Estimates from a network trained on simulations (not calculations).

Ni (001) bonded to Sn-terminated 211 MAX-structured Ti2SnC (0001) by ML-r2SCAN+rVV10 (remark: this method failed a lab check) -> work of separation 3.57 J/m²
Sc(0001) on YVO4(110) (zircon structure) by ML-r2SCAN+rVV10 (remark: this method failed a lab check) -> work of separation 2.76 J/m²
Sr (001) bonded to rock salt-structured SrO (110) by ML-r2SCAN+rVV10 (remark: this method failed a lab check) -> work of separation 1.15 J/m²
Rh (001) bonded to zircon-structured ZrSiO4 (101) by ML-r2SCAN+rVV10 (remark: this method failed a lab check) -> work of separation 1.73 J/m²
Au (001) bonded to fluorite-structured CaF2 (110) by ML-r2SCAN+rVV10 (remark: this method failed a lab check) -> work of separation 0.49 J/m²
NiAl (110) bonded to monoclinic tungsten trioxide-structured WO3 (010) by ML-r2SCAN+rVV10 (remark: this method failed a lab check) -> work of separation 0.89 J/m²
Sr(111) on HfSi(111) (FeB structure) by ML-r2SCAN+rVV10 (remark: this method failed a lab check) -> work of separation 1.68 J/m²
RuAl (110) bonded to α-MoB-structured WB (110) by ML-r2SCAN+rVV10 (remark: this method failed a lab check) -> work of separation 4.19 J/m²
Cu (111) bonded to lithium metasilicate-structured Li2SiO3 (100) by ML-r2SCAN+rVV10 (remark: this method failed a lab check) -> work of separation 0.50 J/m²
Pt (111) bonded to tugarinovite-structured MoO2 (010) by ML-r2SCAN+rVV10 (remark: this method failed a lab check) -> work of separation 1.13 J/m²
Li(110) on Mo2B(101) (CuAl2 structure) by ML-r2SCAN+rVV10 (remark: this method failed a lab check) -> work of separation 2.42 J/m²
Ga (010) bonded to Ru-terminated caesium chloride-structured RuSi (111) by ML-r2SCAN+rVV10 (remark: this method failed a lab check) -> work of separation 2.49 J/m²
Sb(0001) on Li3PO4(110) (lithiophosphate structure) by ML-r2SCAN+rVV10 (remark: this method failed a lab check) -> work of separation 0.21 J/m²
In(101) on KBr(110) (rock salt structure) by ML-r2SCAN+rVV10 (remark: this method failed a lab check) -> work of separation 0.29 J/m²
Ag (001) bonded to lithium niobate-structured LiTaO3 (11−20) by ML-r2SCAN+rVV10 (remark: this method failed a lab check) -> work of separation 0.73 J/m²
Sn (100) bonded to B-terminated aluminium diboride-structured ZrB2 (0001) by ML-r2SCAN+rVV10 (remark: this method failed a lab check) -> work of separation 2.45 J/m²
Ce(001) on CaMoO4(112) (scheelite structure) by ML-r2SCAN+rVV10 (remark: this method failed a lab check) -> work of separation 2.08 J/m²
Nb (110) bonded to fluorite-structured CoSi2 (110) by ML-r2SCAN+rVV10 (remark: this method failed a lab check) -> work of separation 4.49 J/m²
Pt (111) bonded to Si-terminated FeSi-structured CoSi (111) by ML-r2SCAN+rVV10 (remark: this method failed a lab check) -> work of separation 3.94 J/m²
Cd (0001) bonded to Si3N4 (0001) (α-silicon nitride type) by ML-r2SCAN+rVV10 (remark: this method failed a lab check) -> work of separation 0.87 J/m²
Cr (110) bonded to CrB-structured NbB (111) by ML-r2SCAN+rVV10 (remark: this method failed a lab check) -> work of separation 4.39 J/m²
In (101) bonded to Ca-terminated orthorhombic perovskite-structured CaSnO3 (010) by ML-r2SCAN+rVV10 (remark: this method failed a lab check) -> work of separation 0.71 J/m²
Pb (111) bonded to scheelite-structured LiYF4 (112) by ML-r2SCAN+rVV10 (remark: this method failed a lab check) -> work of separation 0.26 J/m²
Au (111) bonded to orthorhombic perovskite-structured CaZrO3 (001) by ML-r2SCAN+rVV10 (remark: this method failed a lab check) -> work of separation 0.84 J/m²
Pd (111) bonded to tugarinovite-structured MoO2 (100) by ML-r2SCAN+rVV10 (remark: this method failed a lab check) -> work of separation 1.72 J/m²
Hf (0001) bonded to rock salt-structured CaO (110) by ML-r2SCAN+rVV10 (remark: this method failed a lab check) -> work of separation 2.18 J/m²
Cu3Au (111) bonded to zabuyelite-structured Li2CO3 (001) by ML-r2SCAN+rVV10 (remark: this method failed a lab check) -> work of separation 0.41 J/m²
Mg (0001) bonded to ruthenium diboride-structured OsB2 (110) by ML-r2SCAN+rVV10 (remark: this method failed a lab check) -> work of separation 2.65 J/m²
Ca (111) bonded to K2NiF4-structured Sr2TiO4 (001) by ML-r2SCAN+rVV10 (remark: this method failed a lab check) -> work of separation 1.13 J/m²
Ru (0001) bonded to CuAl2-structured Ta2B (101) by ML-r2SCAN+rVV10 (remark: this method failed a lab check) -> work of separation 5.28 J/m²
Zn (0001) bonded to C-terminated tungsten carbide-structured MoC (0001) by ML-r2SCAN+rVV10 (remark: this method failed a lab check) -> work of separation 2.71 J/m²
Pt (001) bonded to monazite-structured LaPO4 (001) by ML-r2SCAN+rVV10 (remark: this method failed a lab check) -> work of separation 0.90 J/m²